# Machine-learning estimates for real and hypothetical materials

ML-r2SCAN meta-GGA run on CaAu2Al [Cmcm] finished: states at the Fermi level = 0.368 per eV per atom
ML-r2SCAN meta-GGA run on Ge1 Ni1 Tb1 [#109] finished: states at the Fermi level = 0.603 per eV per atom
ML-r2SCAN meta-GGA run on Au1 Cu1 Pd2 [#123] finished: states at the Fermi level = 0.528 per eV per atom
ML-r2SCAN meta-GGA run on CaPdZnGe2 [I-4m2] finished: states at the Fermi level = 0.292 per eV per atom